Properties predicted by machine learning for possibly hypothetical materials (not calculations).

Calculations on Cs₂BiMoO₄(PO₄) [P-1] (T = 300 K) with ML-r2SCAN yield a κ-weighted median phonon speed of 1.4 km/s.
Calculations on CaAgAs [P63/mmc] (at 300 K) with ML-r2SCAN yield a κ-weighted median phonon speed of 2.1 km/s.
With ML-r2SCAN+rVV10, we obtain for ScSbS₃ [P2₁/m] (T = 300 K) a κ-weighted median phonon speed of 2.5 km/s.
With ML-r2SCAN, we obtain for PtGeO₄ [P2/m] (T = 300 K) a κ-weighted median phonon speed of 3.6 km/s.
With ML-r2SCAN+rVV10, we obtain for Cu₂CdGeO₂Se₂ [Pmm2] (T = 300 K) a κ-weighted median phonon speed of 1.9 km/s.
With ML-r2SCAN+rVV10, we obtain for Ba₂Na₂Fe₂Se₄O₅ [C2/m] (T = 300 K) a κ-weighted median phonon speed of 1.8 km/s.
Calculations on Cu₂CdGeTe₂Se₂ [C2] (T = 300 K) with ML-r2SCAN+rVV10 yield a κ-weighted median phonon speed of 2.0 km/s.
With ML-r2SCAN, we obtain for RbHgNbO₄ [R3c] (T = 300 K) a κ-weighted median phonon speed of 1.4 km/s.
With ML-r2SCAN+rVV10, we obtain for Cs₃BS₃ [P2₁3] (T = 300 K) a κ-weighted median phonon speed of 1.3 km/s.
With ML-r2SCAN+rVV10, we obtain for SeAs2 [I4122] (at 300 K) a κ-weighted median phonon speed of 1.9 km/s.
With ML-r2SCAN, we obtain for La₃LiO₆ [P2/m] (T = 300 K) a κ-weighted median phonon speed of 2.7 km/s.
Calculations on Ca₃Cu₄Ni₃O₁₀ [C2/m] (T = 300 K) with ML-r2SCAN+U yield a κ-weighted median phonon speed of 3.5 km/s.
With ML-r2SCAN, we obtain for Ca₃AsP [Pnma] (T = 300 K) a κ-weighted median phonon speed of 2.4 km/s.
With ML-r2SCAN+rVV10, we obtain for Fe(ClO3)(OH) [Pnma] (at 300 K) a κ-weighted median phonon speed of 2.5 km/s.
Calculations on In₂SnO₅ [Cc] (T = 300 K) with ML-r2SCAN yield a κ-weighted median phonon speed of 3.0 km/s.
Calculations on MnNiFeO₆ [P4₂nm] (T = 300 K) with ML-r2SCAN+U yield a κ-weighted median phonon speed of 4.2 km/s.
Calculations on Ba2ZnHfTe5 [Cmc21] (at 300 K) with ML-r2SCAN+rVV10 yield a κ-weighted median phonon speed of 1.4 km/s.
With ML-r2SCAN, we obtain for ordered ZnSe₀.₈₇₅Te₀.₁₂₅ [F-43m] (T = 300 K) a κ-weighted median phonon speed of 2.2 km/s.
Calculations on Li₂CoO₂F [P-3m1] (T = 300 K) with ML-r2SCAN+U yield a κ-weighted median phonon speed of 4.6 km/s.
With ML-r2SCAN+rVV10, we obtain for ScAuSe2 [Pmn21] (at 300 K) a κ-weighted median phonon speed of 1.7 km/s.
With ML-r2SCAN, we obtain for NaTaWN₄ [Pna2₁] (T = 300 K) a κ-weighted median phonon speed of 2.3 km/s.
With ML-r2SCAN, we obtain for C₁₃H₁₆N₂O₄ [P-1] (T = 300 K) a κ-weighted median phonon speed of 2.5 km/s.
Calculations on Cu₂CdGeTe₂S₂ [C2] (T = 300 K) with ML-r2SCAN+rVV10 yield a κ-weighted median phonon speed of 2.1 km/s.
Calculations on KAgHfSeS₂ [P2₁/m] (T = 300 K) with ML-r2SCAN yield a κ-weighted median phonon speed of 1.8 km/s.